Calculated results with some random noise added

α-quartz SiO2, Mg on Si's site next to interstitial F
functional: approximate HSE06
remark: Mg_Si–F_i(-3) may not be converged; Mg_Si–F_i can rearrange into a lower defect
thermodynamic charge transition level (-2/-3) from the valence band: 4.59 eV

bulk hexagonal BN, Si atom occupying a B site beside a Si_B substitution
functional: approximate HSE06
+2/+1 thermodynamic level (from VBM): 2.97 eV

3C-SiC [F-43m], B at a site normally held by C and a vacancy on the Si sublattice side by side
functional: approximate HSE06
remark: B_C–v_Si(-1) can rearrange into a lower defect; v_Si can rearrange into a lower defect
charge-conserving binding energy for B_C(-1) + v_Si(0) → B_C–v_Si(-1): 1.24 eV

monoclinic HfO2, In on the Hf site next to La on the Hf site
functional: approximate HSE06
remark: the host may rearrange around In_Hf–La_Hf(0)
0/-2 charge-state transition energy above the VBM: 1.34 eV